amorphous Sn-Cu (49 at.% Cu, balance Sn, density 2.270 g/cm³) was studied in ML-r2SCAN+rVV10 (remark: a learned potential made the glass), where its formation energy equals 0.20 eV/atom.